1. AuCu/AlN (0001) interface: ML-r2SCAN with HSE06 band edges (remark: this method failed a lab check) barrier height ΦBn 2.39 eV
2. Nb₃Sn/GaN (0001̄) interface: ML-r2SCAN with HSE06 band edges (remark: this method failed a lab check) barrier height ΦBn 0.79 eV
3. LaH₂/AlGaN₂ (0001̄) interface: ML-r2SCAN with HSE06 band edges (remark: this method failed a lab check) barrier height ΦBn 1.98 eV
4. HfSn/InP (110) interface: ML-r2SCAN with HSE06 band edges (remark: this method failed a lab check) barrier height ΦBn 0.22 eV